A fitted model's guesses for materials that may not exist:

crystal, space group, case, method, result
In2WO6, "Cmce, no. 64", at 300 kelvin, ML-r2SCAN, isotopically pure lattice thermal conductivity 7.3 W/(m K)
AgAl2PS2, Cc, temperature: 300, ML-r²SCAN+rVV10, mean lattice thermal conductivity with one isotope of each element at 300 K by the Boltzmann equation in r2SCAN 2.13 W/(m K)
MgAlOP, "Pca2_1, no. 29", at 300 kelvin, ML-r2SCAN, isotopically pure lattice thermal conductivity 20.5 W/(m K)
NaCdAuBr6, "P-31c, no. 163", temperature: 300, ML-r2SCAN, mean lattice thermal conductivity with one isotope of each element at 300 K by the Boltzmann equation in r2SCAN 0.58 W/(m K)
ordered TlSbTe0.25S1.75, "P1, no. 1", temperature: 300, ML-r2SCAN, mean lattice thermal conductivity with one isotope of each element at 300 K by the Boltzmann equation in r2SCAN 0.40 W/(m K)
RbLi12AmC2O60, "P-3m1, no. 164", at 300 kelvin, ML-r2SCAN, isotopically pure lattice thermal conductivity 1.17 W/(m K)
ordered Sn0.25Ge0.25Si0.5, "I-42d, no. 122", temperature: 300, ML-r2SCAN, mean lattice thermal conductivity with one isotope of each element at 300 K by the Boltzmann equation in r2SCAN 72 W/(m K)
YRuO4, Pc, temperature: 300, ML-r2SCAN, mean lattice thermal conductivity with one isotope of each element at 300 K by the Boltzmann equation in r2SCAN 3.7 W/(m K)
BaCaSc6Cd3S14, I41/amd, at 300 K, ML-r²SCAN+rVV10, isotopically pure lattice thermal conductivity 2.55 W/(m K)
Sc2Ga2Se3S3, C2, at 300 K, ML-r²SCAN+rVV10, isotopically pure lattice thermal conductivity 4.7 W/(m K)
Ti3SnGe4O16, "Pc, no. 7", temperature: 300, ML-r2SCAN, mean lattice thermal conductivity with one isotope of each element at 300 K by the Boltzmann equation in r2SCAN 10.9 W/(m K)
AgAcTe2, "I-42d, no. 122", temperature: 300, ML-r2SCAN, mean lattice thermal conductivity with one isotope of each element at 300 K by the Boltzmann equation in r2SCAN 0.52 W/(m K)
V2(TeO4)3, C2/c, at 300 K, ML-r²SCAN+U, isotopically pure lattice thermal conductivity 2.91 W/(m K)
Ag2AlBO4, P21/c, temperature: 300, ML-r2SCAN, mean lattice thermal conductivity with one isotope of each element at 300 K by the Boltzmann equation in r2SCAN 1.96 W/(m K)
KAu3GeS4, "C2/c, no. 15", at 300 kelvin, ML-r2SCAN, isotopically pure lattice thermal conductivity 0.69 W/(m K)
ordered Ba1.5Sr0.5CaWO6, "P1, no. 1", temperature: 300, ML-r²SCAN+rVV10, mean lattice thermal conductivity with one isotope of each element at 300 K by the Boltzmann equation in r2SCAN 1.18 W/(m K)
ordered Mg0.75Hg0.25Te, "Cmce, no. 64", temperature: 300, ML-r2SCAN, mean lattice thermal conductivity with one isotope of each element at 300 K by the Boltzmann equation in r2SCAN 1.38 W/(m K)
ordered ZnSb0.5As0.5, "P2_12_12_1, no. 19", temperature: 300, ML-r²SCAN+rVV10, mean lattice thermal conductivity with one isotope of each element at 300 K by the Boltzmann equation in r2SCAN 2.16 W/(m K)
InAl2BiSb2, "P-4m2, no. 115", at 300 kelvin, ML-r²SCAN+rVV10, isotopically pure lattice thermal conductivity 12.9 W/(m K)
TmTaO4 (thulium tantalate), "I4_1/a, no. 88", at 300 kelvin, ML-r2SCAN, isotopically pure lattice thermal conductivity 4.2 W/(m K)
Cs4Rb2Li3Ga3As6, "Pm, no. 6", -, ML-r²SCAN+rVV10, mean lattice thermal conductivity with one isotope of each element at 300 K by the Boltzmann equation in r2SCAN 0.69 W/(m K)
BeGaInSe4, I-4, at 300 K, ML-r2SCAN, isotopically pure lattice thermal conductivity 7.7 W/(m K)
Mg2SnTa2O8, C2/c, at 300 K, ML-r²SCAN+U, isotopically pure lattice thermal conductivity 2.03 W/(m K)
AlPaVO6, "P312, no. 149", at 300 kelvin, ML-r2SCAN, isotopically pure lattice thermal conductivity 6.3 W/(m K)
ordered Sn0.25Ge0.75S, "Pm, no. 6", at 300 kelvin, ML-r²SCAN+rVV10, isotopically pure lattice thermal conductivity 3.5 W/(m K)
MgInAlS4, "Cm, no. 8", at 300 kelvin, ML-r²SCAN+rVV10, isotopically pure lattice thermal conductivity 6.6 W/(m K)
BaAl2Te4, "I422, no. 97", temperature: 300, ML-r²SCAN+rVV10, mean lattice thermal conductivity with one isotope of each element at 300 K by the Boltzmann equation in r2SCAN 1.98 W/(m K)
Ga2HgP4Se4S5, "P-1, no. 2", at 300 kelvin, ML-r2SCAN, isotopically pure lattice thermal conductivity 0.80 W/(m K)
Ag2TeF6, "P4_2/mnm, no. 136", at 300 kelvin, ML-r2SCAN, isotopically pure lattice thermal conductivity 0.70 W/(m K)
NiGe(BSe3)2, "P-42m, no. 111", at 300 kelvin, ML-r²SCAN+U, isotopically pure lattice thermal conductivity 12.6 W/(m K)
Li2BaSe2, "I4/mmm, no. 139", temperature: 300, ML-r²SCAN+rVV10, mean lattice thermal conductivity with one isotope of each element at 300 K by the Boltzmann equation in r2SCAN 3.6 W/(m K)
C15H16N2O2, "P-1, no. 2", at 300 kelvin, ML-r2SCAN, isotopically pure lattice thermal conductivity 1.63 W/(m K)